Estimates for ideal, clean interfaces

{"compound": "Sr3As4(110)/KAuO2(010)", "method": "ML-predicted r2SCAN+rVV10", "work of interfacial separation [J/m²]": 0.5}
{"compound": "NdHg(100)/IrSi(011)", "method": "ML-predicted r2SCAN+rVV10", "work of interfacial separation [J/m²]": 3.2}